Machine-learning estimates, not calculations

Calculations on Pm-3m Ti3AlN(110) on P-6m2 WN(10-10) with estimated r2SCAN+rVV10 yield a work of separation of 4.26 J/m².

With estimated r2SCAN+rVV10, we obtain for a film of cubic aluminum(111) on orthorhombic nickel monoboride (010) a work of separation of 2.59 J/m².

With estimated r2SCAN+rVV10, we obtain for a film of tetragonal iron trigallide (111) on hexagonal beryllium oxide (10-10) a work of separation of 0.81 J/m².

Calculations on a film of tetragonal dihafnium silicide (211) on cubic TiRu(110) with estimated r2SCAN+rVV10 yield a work of separation of 4.44 J/m².

With estimated r2SCAN+rVV10, we obtain for P63/mmc Hf3Al3C5(0001) on P-3m1 NiTe2(0001) a work of separation of 1.78 J/m².

With estimated r2SCAN+rVV10, we obtain for a film of orthorhombic Nb5B6(010) on cubic iridium(110) a work of separation of 5.6 J/m².

With estimated r2SCAN+rVV10, we obtain for a film of orthorhombic lanthanum lutetium oxide (001) on orthorhombic barium zinc fluoride (010) a work of separation of 1.05 J/m².

With estimated r2SCAN+rVV10, we obtain for a film of tetragonal yttrium disilicide (001) on hexagonal molybdenum phosphide (10-11) a work of separation of 2.86 J/m².

With estimated r2SCAN+rVV10, we obtain for CuAu(101) on HfSi(111) (FeB structure) (remark: this method has passed no lab check, and failed one on pairs that react) a work of separation of 2.6 J/m².

With estimated r2SCAN+rVV10, we obtain for a film of cubic ScRh3(100) on hexagonal AuSn(10-10) a work of separation of 2.81 J/m².

Calculations on Pmmn Cu3Ge(100) on Pm-3m LuMg(110) with estimated r2SCAN+rVV10 yield a work of separation of 2.81 J/m².

With estimated r2SCAN+rVV10, we obtain for Ni(111) on Y2Si2O7(111) (thortveitite structure) (remark: this method failed a lab check: a work of adhesion's change between two substrates) a work of separation of 1.01 J/m².

Calculations on a film of cubic HoRh(110) on rhombohedral SnSb2Te4(0001) with estimated r2SCAN+rVV10 (remark: this method failed a lab check: work of separation) yield a work of separation of 1.63 J/m².

With estimated r2SCAN+rVV10, we obtain for a film of tetragonal ditantalum boride (001) on orthorhombic tetraindium triselenide (010) (remark: this method failed a lab check: work of separation) a work of separation of 1.9 J/m².

Calculations on the aluminum fluoride (10−10)/tin(100) interface with estimated r2SCAN+rVV10 (remark: this method failed a lab check: a work of adhesion's change between two substrates) yield a work of separation of 0.22 J/m².

With estimated r2SCAN+rVV10, we obtain for a film of cubic yttrium hexaboride (111) on hexagonal Al5C3N(0001) (remark: this method failed a lab check: work of separation) a work of separation of 1.24 J/m².